Machine-learning estimates (not simulated directly):

ML-r²SCAN run on CaIrTeO6 in #163 finished: compression modulus = 114 GPa
ML-r2SCAN+rVV10 run on MnAg3Cu8Sb12 in #1 finished: compression modulus = 76 GPa